Approximate values from a learned model for materials that may not exist (not simulated directly):

crystal, space group, method, hole effective mass m_p* [m₀]
PdCs2F6, I4/mmm, ML-DFT (r2SCAN), 12.6